Surrogate-model predictions

At the ML-predicted r2SCAN+rVV10 level, Cr<sub>5</sub>B<sub>3</sub>(001) grown on Cs<sub>2</sub>PbCl<sub>6</sub>(100) (remark: this method failed a lab check: work of separation) shows a work of separation of 0.82 J/m².
According to ML-predicted r2SCAN+rVV10, ThGe(100) grown on GaS(0001) (remark: this method failed a lab check: work of separation) has a work of separation of 0.46 J/m².
At the ML-predicted r2SCAN+rVV10 level, TiSi<sub>2</sub>(010) (Fddd) grown on KLaTe<sub>2</sub>(01-12) (remark: this method failed a lab check: work of separation) shows a work of separation of 1.09 J/m².
According to ML-predicted r2SCAN+rVV10, Fd-3m HfW2(100) on P63/mcm Hf5Ge3(10-10) has a work of separation of 4.4 J/m².
According to ML-predicted r2SCAN+rVV10, Pd<sub>4</sub>S(001) grown on Cu(111) has a work of separation of 3.39 J/m².
At the ML-predicted r2SCAN+rVV10 level, CoPt(100) grown on Zr<sub>5</sub>Si<sub>3</sub>(0001) shows a work of separation of 4.43 J/m².
At the ML-predicted r2SCAN+rVV10 level, Cu<sub>3</sub>Ge(100) grown on TaN(10-10) (P-62m) shows a work of separation of 2.91 J/m².
According to ML-predicted r2SCAN+rVV10, P3121 GaPO4(0001) on Pnna SnWO4(010) has a work of separation of 0.63 J/m².